Surrogate-model predictions

{"formula": "h-boron nitride", "sg": "P63/mmc, hexagonal", "case": "substitutional niobium on the boron site next to a missing nitrogen atom (Nb_B–v_N)", "xc": "surrogate HSE06 hybrid DFT", "remark": "shallow levels aren't counted", "(0/-1) level relative to the valence band maximum [eV]": 4.02}
{"formula": "HZO", "sg": "Pc, monoclinic", "case": "substitutional germanium on the zirconium site next to substitutional yttrium on the hafnium site (Ge_Zr–Y_Hf), ordered arrangement of the alloy atoms", "xc": "ML-predicted HSE06 hybrid DFT", "remark": "shallow levels aren't counted", "(-1/-3) level relative to the valence band maximum [eV]": 4.36}
{"formula": "3C-gallium phosphide", "case": "substitutional strontium on the gallium site next to interstitial hydrogen (Sr_Ga–H_i)", "xc": "surrogate HSE06 hybrid DFT", "remark": "shallow levels aren't counted", "(0/-2) level relative to the valence band maximum [eV]": 1.92}
{"formula": "zincite (zinc oxide)", "case": "substitutional carbon on the oxygen site next to substitutional rhenium on the zinc site (C_O–Re_Zn)", "xc": "surrogate HSE06 hybrid DFT", "binding energy Eb ((C_O-Re_Zn)^+1 formed from C_O^0 + Re_Zn^+1, > 0 is attractive) [eV]": 1.97}
{"formula": "wurtzite aluminum nitride", "case": "substitutional zirconium on the aluminum site next to interstitial nickel (Zr_Al–Ni_i)", "xc": "surrogate HSE06 hybrid DFT", "binding energy Eb ((Zr_Al-Ni_i)^0 formed from Zr_Al^0 + Ni_i^0, > 0 is attractive) [eV]": 0.69}
{"formula": "zinc-blende SiGe", "sg": "F-43m", "case": "interstitial Fe next to interstitial H, an ordered alloy", "xc": "surrogate HSE06 hybrid DFT", "remark": "shallow levels aren't counted", "(+1/0) level relative to the valence band maximum [eV]": 0.12}
{"formula": "wurtzite GaN", "sg": "P63mc", "case": "As on N's site next to interstitial Cu", "xc": "ML-estimated HSE06 hybrid DFT", "binding energy Eb ((As_N-Cu_i)^-1 formed from As_N^0 + Cu_i^-1, > 0 is attractive) [eV]": 0.54}
{"formula": "GeO2", "sg": "P3121", "case": "Mo migration by the interstitial mechanism, α-quartz, charge +3", "xc": "estimated r2SCAN meta-GGA", "migration barrier [eV]": 0.93}